Estimates for ideal, clean interfaces

estimated r²SCAN+rVV10 gives hexagonal WN(10-10)/trigonal PtTe2(0001) a work of separation of 0.55 J/m².